Surrogate-model predictions for real and hypothetical materials:

1. rhombohedral Sb(0001) on top of tetragonal AgYTe2(100): ML-r2SCAN+rVV10 with HSE06 band edges (remark: this method failed a lab check) electron injection barrier 0.3 eV
2. Cu2B2O5 (100) (space group P-1, no. 2): ML-r²SCAN ionization potential (IP) 6.2 eV
3. cesium palladium antimonide (CsPd2Sb) (space group Pmmn, no. 59), (001) slab: ML-r²SCAN surface energy σ 0.2 J/m^2
4. cesium silver niobium telluride (Cs2AgNbTe4) (space group Fddd, no. 70): ML-r2SCAN and r2SCAN+rVV10 static dielectric constant ε0 8
5. Pd2B on α-Ga2O3(11-20): ML-r²SCAN interfacial energy σ 0.7 J/m^2
6. tantalum tungsten oxide (Ta2WO8) (space group Pma2, no. 28), neutral vacant O site, at the O-rich extreme: ML-r²SCAN E_f 4.3 eV
7. calcium lanthanum copper germanide (Ca5La5Cu4Ge2) (space group I4/mcm, no. 140): ML-r²SCAN bulk modulus B 41 GPa
8. orthorhombic ZnSiN2(100)/tetragonal SnO2(110) heterostructure: ML-r2SCAN+rVV10 with HSE06 band edges valence-band edge of ZnSiN2 above that of SnO2 1.4 eV
9. Bi impurity in Ta at T = 650 K: ML-r²SCAN Gibbs energy of GB segregation -0.7 eV
10. Si(111)–Nb3In interface, with segregated Ba: ML-r²SCAN interfacial energy σ 0.1 J/m^2
11. barium phosphide (Ba5P8) (space group C2/m, no. 12), Ba vacancy diffusion, ion charge: 2, path: the easiest: ML-HSE06 on a learned potential's paths migration energy barrier 1.3 eV
12. Na4Ca12SbAs3 (space group Pm, no. 6): ML-r2SCAN, from the Fermi surface directionally averaged Drude plasma energy 1.7 eV
13. La2OS2 (space group P4/nmm): ML-r2SCAN+rVV10 direction-averaged phonon thermal conductivity of the isotopically pure crystal at 300 K from the Boltzmann transport equation with r2SCAN 5 W/(m K)
14. amorphous Si79Mo21 oxide: ML-r2SCAN+rVV10 (remark: a learned potential made the glass) density (d) 2.8 g/cm3
15. neodymium yttrium molybdenum oxide (Nd2Y2Mo3O15) (space group C2/c, no. 15), (010) slab, from the bulk band edges: ML-HSE06 (remark: 4f levels left out) ionization potential (IP) 8.1 eV
16. intermetallic Er2TcAl (001) (space group P4/mmm, no. 123): ML-RPBE ΔE_H (RPBE) -0.6 eV